Surrogate-model predictions

surrogate r2SCAN+rVV10 run on orthorhombic Sb₂S₃ (100) covered by tetragonal BaTiO₃ (110) finished: work of separation = 0.56 J/m²
surrogate r2SCAN+rVV10 run on orthorhombic LaFeO₃ (100) covered by orthorhombic Pd₂B (101) (remark: this method failed a lab check: work of separation) finished: work of separation = 1.12 J/m²
surrogate r2SCAN+rVV10 run on tetragonal NbBO₄ (100) covered by hexagonal Ho (0001) (remark: this method failed a lab check: work of separation) finished: work of separation = 3.19 J/m²
surrogate r2SCAN+rVV10 run on hexagonal Ni₃N (0001) covered by hexagonal Hf₅Ge₃ (0001) finished: work of separation = 4.59 J/m²
surrogate r2SCAN+rVV10 run on Fm-3m SrCl2(111) on R-3c TeO3(0001) finished: work of separation = 0.83 J/m²
surrogate r2SCAN+rVV10 run on tetragonal Ag₂ZnSnS₄ (110) covered by rhombohedral Pd₂₀Te₇ (011̄2) (remark: this method failed a lab check: work of separation) finished: work of separation = 1.25 J/m²
surrogate r2SCAN+rVV10 run on hexagonal Cr₂AlC (0001) covered by orthorhombic TiGe₂ (111) finished: work of separation = 3.82 J/m²
surrogate r2SCAN+rVV10 run on cubic NiSi₂ (110) covered by hexagonal Dy (0001) finished: work of separation = 3.37 J/m²
surrogate r2SCAN+rVV10 run on cubic Pb (100) covered by cubic HfN (100) finished: work of separation = 1.32 J/m²
surrogate r2SCAN+rVV10 run on orthorhombic BiInO₃ (100) covered by orthorhombic CaAg (001) (remark: this method failed a lab check: work of separation) finished: work of separation = 2.09 J/m²
surrogate r2SCAN+rVV10 run on orthorhombic GeS (100) covered by cubic LaZn (110) (remark: this method failed a lab check: work of separation) finished: work of separation = 1.19 J/m²
surrogate r2SCAN+rVV10 run on Fm-3m LaSb(100) on Fm-3m NaBr(100) (remark: this method failed a lab check: work of separation) finished: work of separation = 0.24 J/m²
surrogate r2SCAN+rVV10 run on Cmcm Hf3AlN(021) on Fm-3m HoAs(100) finished: work of separation = 2.08 J/m²
surrogate r2SCAN+rVV10 run on cubic Pd (110) covered by cubic GdSb (100) finished: work of separation = 3.11 J/m²
surrogate r2SCAN+rVV10 run on orthorhombic WP₂ (021) covered by tetragonal Nb₃Si₂ (100) finished: work of separation = 3.48 J/m²
surrogate r2SCAN+rVV10 run on monoclinic ZrS₃ (001) covered by orthorhombic Ir₂Si (010) (remark: this method failed a lab check: work of separation) finished: work of separation = 0.98 J/m²